Estimates, from a fitted model

Columns: ML-estimated fundamental band gap [eV]; ML-estimated Debye temperature [kelvin]; ML-estimated coefficient of linear thermal expansion [ppm/°C]; ML-estimated static dielectric constant
ordered K1.5Na0.5O, 3.2, 320, 29.8, 10.0
Na6Ga4Se7O23, 5.0, 370, 22.1, 8.4
KSmSe2, 3.0, 230, 16.6, 11.4
As0.06Sb1.94S3, 1.7, 210, 19.6, 79
Zr0.8Sc0.2O1.9259, 5.2, 580, 7.9, 24.8
Tb2Br3N, 3.0, 180, 17.1, 10.4
Sr1.99Ba0.01TiO4 (P21/c), 4.2, 440, 12.2, 18.7
Cd0.16Hg0.84Se, 0.55, 150, 4.9, 21.5
SrZn0.04Cd0.96GeS4, 3.2, 260, 12.4, 10.0
KBa0.9Ca0.1SbS4, 2.6, 190, 21.7, 10.6
Sr0.1Eu2.9Ag2Sn2Se8, 1.8, 180, 13.2, 15.1
LiAg2AsO4, 2.5, 230, 11.7, 8.6
Zn0.3Hg0.7S, 1.2, 200, 5.3, 16.1
Sr2ZnO2Ni2Se2, 1.1, 250, 16.3, 17.4
FeTe4Zn3 (P63mc), 1.6, 210, 9.0, 11.7
CsSn0.24Ge0.76Br3, 2.3, 140, 29.5, 17.5
BeS0.73Se0.27, 4.0, 590, 7.0, 7.2
Tl2ZnSe2, 1.4, 140, 19.5, 26.4
Ag2Mo0.8S0.2O4 (Fd-3m), 3.2, 190, 14.2, 9.4
WZn2O5, 3.6, 360, 10.5, 15.6
CdGeTe2, 0.64, 170, 16.6, 32.0
CaGa2H6O7, 5.4, 450, 14.5, 9.2
Rb2B2Se6.98S0.02, 2.3, 160, 30.6, 7.8
Cu2GeS2Se, 1.4, 290, 9.9, 13.0
Ca3P3BrO10, 6.9, 470, 13.5, 8.4
Ga2CuPSe2, 1.7, 310, 8.5, 11.2
Tl4SbSe6AsPb, 1.0, 120, 21.7, 45.4
GaSe0.15Te0.85, 1.5, 190, 12.8, 11.1
CsNbSe2S7, 1.8, 180, 26.3, 8.7
Co0.4Ca0.6O, 2.3, 460, 13.4, 13.3
Bi2Te0.97Se2.03, 0.24, 170, 14.3, 101
Sm9Se6ICl3O6, 2.7, 240, 14.1, 15.3